# Estimates from a network trained on simulations for materials that may not exist (not first-principles results)

compound  symmetry  system  theory  remark  result
melt-quenched amorphous Ga₀.₆₄Si₀.₂₁La₀.₁₅Ox  -  -  ML-HSE06  a learned potential made the glass  predicted band gap E_g including band-tail states 4.8 eV
Ga₂AsSb (110)–BePd interface  -  -  ML-r²SCAN with HSE06 band edges  this method failed a lab check  electron Schottky barrier 0.1 eV
cubic lutetium gallium garnet (Lu₃Ga₅O₁₂)  Ia3̄d  Mn substituting for Lu (MnLu)  ML-r²SCAN with HSE06 band edges  further charges may be stable  (+/0) CTL above the VBM 1.3 eV
CdSe (101̄0)–HfRh interface  -  -  ML-r²SCAN with HSE06 band edges  this method failed a lab check  electron Schottky barrier -0.2 eV
AlN (0001)–ZrRu interface  -  -  ML-r²SCAN with HSE06 band edges  this method failed a lab check  electron Schottky barrier 2.5 eV
cubic Mg₄B₆O₁₂S  I4̄3m  N substituting for O (NO), defect formation energy minimized over growth conditions  ML-r²SCAN with HSE06 band edges  further charges may be stable  E_form (E_F at midgap) 1.8 eV
tetragonal Ti₂Ni₂Mg  P4₂/mnm  (3 0 1)-oriented surface  an ML model of the study of adsorption in HSE06 (starting from r²SCAN's structures)  -  E_ads(N) from HSE06 -2.2 eV
Pt3Sn(111) on Ta3N5(011) (pseudobrookite structure)  -  -  ML-r²SCAN+rVV10 with HSE06 band edges  -  electron Schottky barrier 0.4 eV
monoclinic Si₂Sn  C2/m  (2 0 1̄)-oriented surface  ML-r²SCAN+rVV10  -  electron work function 4.6 eV
triclinic RbFr₃Ta₄O₁₂  P1̄  -  ML-DD-RSH-CAM with spin-orbit coupling  -  predicted band gap 7.2 eV
AlP₀.₂₅As₀.₇₅/In₀.₁₈₇₅Al₀.₈₁₂₅As₀.₁₈₇₅Sb₀.₈₁₂₅ heterojunction, pseudomorphic on InP(110)  -  -  ML-HSE06 + spin-orbit coupling  this method failed a lab check  E_v(AlAs₀.₇₅P₀.₂₅) - E_v(In₀.₁₈₇₅Al₀.₈₁₂₅As₀.₁₈₇₅Sb₀.₈₁₂₅) -1.0 eV
amorphous As23Si18Ta14Te45  -  -  ML-r²SCAN with HSE06's shift  a learned potential made the glass; this method failed a lab check  predicted Tauc optical gap 1.1 eV
film of Sb₃Tl on a-SiO₂  -  -  ML-r2SCAN  a learned potential made the glass  unrelaxed W_ad 0.1 J m⁻²
Fe₃Al (110)/MgCu₂ (100) interface, fit 4  -  -  ML-r²SCAN+rVV10  this method failed a lab check  work of separation W_sep 3.2 J m⁻²
orthorhombic MnFeN  Pnma  (1 0 0)-oriented surface  ML-r2SCAN  -  electron work function 3.8 eV
NdSb (100)/tetragonal PbTiO₃ (100) contact  -  -  ML-r²SCAN+rVV10 with HSE06 band edges  this method failed a lab check; 4f levels left out  electron Schottky barrier 0.3 eV
monoclinic Ba₂Li₅AcPuNi₆O₁₅  P2₁/c  -  ML-PBEsol+U  -  static k value 18
orthorhombic Cu₂SiTeS₂  Imm2  (1 1 0)-oriented surface  ML-r²SCAN+rVV10  -  E_vac − E_VBM 5.2 eV
monoclinic V₂O₂F₃  C2/c  (1 1 0)-oriented surface, from the bulk band edges  ML-r2SCAN  -  E_vac − E_VBM 6.1 eV
β-In₀.₅Al₀.₅GaO₃/β-Ga₁.₇₅Al₀.₂₅O₃ heterojunction, pseudomorphic on β-Al₀.₂₅In₀.₂₅Ga₁.₅O₃(2̄01)  -  -  an ML model of a dielectric-dependent hybrid + spin-orbit coupling  this method failed a lab check  E_v(β-Al₀.₅In₀.₅GaO₃) - E_v(β-Al₀.₂₅Ga₁.₇₅O₃) 0.3 eV
monoclinic SiNbO₄  C2/c  -  ML-r2SCAN  -  effective mass of electrons 3 mₑ
film of crystalline Hf₃NbFe₄ on a-ZrO₂  -  -  ML-r2SCAN  a learned potential made the glass  unrelaxed W_ad 4.0 J m⁻²
orthorhombic Ca₃Hf₂O₇  Ccce  (1 1 0)-oriented surface  ML-r2SCAN  -  DFT-r2SCAN OH adsorption energy 0.4 eV
a-Ta₀.₈N₀.₂O₂.₃/GaN  -  -  ML-r²SCAN with hybrid band edges  a learned potential made the glass; this method failed a lab check  E_c(Ta₀.₈N₀.₂O₂.₃) - E_c(GaN) 1.1 eV
trigonal Bi₂Te₃O₁₂  P3̄m1  (101̄3)-oriented surface  ML-r2SCAN  -  E_vac − E_VBM 7.0 eV
Sn₀.₀₉₃₇₅Ge₀.₉₀₆₂₅/AlP₀.₀₆₂₅As₀.₉₃₇₅ heterojunction, pseudomorphic on GaAs(110)  -  -  ML-HSE06 + spin-orbit coupling  this method failed a lab check  E_c(AlAs₀.₉₃₇₅P₀.₀₆₂₅) - E_c(Ge₀.₉₀₆₂₅Sn₀.₀₉₃₇₅) 0.1 eV
Ta₂N (0001)/Y₂SiO₅ (101̄) contact  -  -  ML-r²SCAN+rVV10 with HSE06 band edges  this method failed a lab check  electron Schottky barrier 1.9 eV
triclinic Na₆Ca₂As₂I₂O₉  P1̄  -  ML-r²SCAN+rVV10  -  predicted band gap 3.4 eV
YGe2TaO8  I-4m2  P on O's site  ML-HSE06  further charges may be stable  (0/-) CTL above the VBM 3.4 eV
melt-quenched amorphous aluminum silicon oxynitride (Al₀.₇₈Si₀.₂₂O₀.₇₃₉N₀.₅₈₁)  -  -  ML-r²SCAN+rVV10  a learned potential made the glass  E 190 GPa
triclinic Ho₄Th₃O₁₂  P1̄  neutral O monovacancy (VO), in the oxygen-rich limit  ML-r2SCAN  -  E_form 6.7 eV
cubic iridium (Ir)  Fm3̄m  isolated Ga solute atom  ML-r2SCAN  -  solution enthalpy referenced to the pure solute element -0.5 eV